1. Cd$_3$MgSe$_4$ (No. 215): ML-r2SCAN+rVV10 and r2SCAN stabilisation energy of the hole polaron 35 meV
2. Li$_4$Mg$_2$Bi$_2$Se (No. 164): ML-r2SCAN+rVV10 ρ 4.56 g/cm^3